* NaIrS2 [P-3m1]: ML-r2SCAN r2SCAN high-frequency relative permittivity 8.8
* SrYAgTe3 [C2/m]: ML-r2SCAN high-frequency relative permittivity 8.1
* FeVF5 [Immm]: ML-HSE06 high-frequency relative permittivity 2.42
* SrBeO2 [R-3m]: ML-r2SCAN high-frequency relative permittivity 2.90
* Sr3Fe2(SeO3)6 [R-3c]: ML-PBEsol+U high-frequency relative permittivity 3.88
* Cs2HgGeTe2S2 [P-421m]: ML-r2SCAN r2SCAN high-frequency relative permittivity 5.52
* Nd3Ag2AuS6 [R-3m]: ML-r2SCAN high-frequency relative permittivity 6.31
* SrHfV2O8 [P-3m1]: ML-r2SCAN high-frequency relative permittivity 3.61
* KH [P-42m]: ML-r2SCAN r2SCAN high-frequency relative permittivity 2.56
* Hf3(BO3)4 [I-43d]: ML-r2SCAN high-frequency relative permittivity 2.81
* Ba2Sr2Ru2PbO10 [P21/c]: ML-r2SCAN high-frequency relative permittivity 7.96
* Tl4Re2OCl10 [I4/mmm]: ML-HSE06 high-frequency relative permittivity 4.31
* inverse spinel nickel thioindate [Imma]: ML-r2SCAN high-frequency relative permittivity 8.00
* langbeinite-type Rb2Mg2(SO4)3: ML-HSE06 high-frequency relative permittivity 2.33
* Bi14O16(SeO4)5 [C2]: ML-r2SCAN high-frequency relative permittivity 4.82
* YSO3 [R-3c]: ML-r²SCAN and HSE06 high-frequency relative permittivity 3.37
* B22P3S4 [R-3m]: ML-r2SCAN r2SCAN high-frequency relative permittivity 6.27
* silver zirconium phosphate (AgZr2(PO4)3) [R-3c]: ML-HSE06 high-frequency relative permittivity 2.87
* Lu3Ag3Te4S2O24 [P1]: ML-HSE06 high-frequency relative permittivity 3.35
* Cs2InGaF6 [R-3m]: ML-PBEsol+U high-frequency relative permittivity 2.75
* Zn3Ge2Se8 [P-4n2]: ML-HSE06 high-frequency relative permittivity 6.82
* PbSbSeOF [C2/m]: ML-HSE06+D3 high-frequency relative permittivity 6.95
* Li4Al2Te9P3 [Cm]: ML-r2SCAN high-frequency relative permittivity 7.80
* CsCaYTe3 [I-4]: ML-r²SCAN and r²SCAN+rVV10 high-frequency relative permittivity 5.44
* Ga3SiMo3Pb3Cl3O17 [P-1]: ML-r²SCAN and HSE06 high-frequency relative permittivity 3.82
* Si2BSe3S2 [Fddd]: ML-r²SCAN and r²SCAN+rVV10 high-frequency relative permittivity 5.21
* Bi3InS6 [R3m]: ML-r²SCAN and r²SCAN+rVV10 high-frequency relative permittivity 10.6
* Rb2TeZnS [Cc]: ML-r2SCAN r2SCAN high-frequency relative permittivity 4.09
* LiRaIn3N4 [P42/m]: ML-r2SCAN r2SCAN high-frequency relative permittivity 7.25
* Sr3Sc2Ge3O12 [Ia-3d]: ML-HSE06 high-frequency relative permittivity 3.36
* La2YInS6 [P21/c]: ML-r2SCAN high-frequency relative permittivity 6.78
* CeYTl2Se4 [Aea2]: ML-r²SCAN and r²SCAN+rVV10 high-frequency relative permittivity 7.46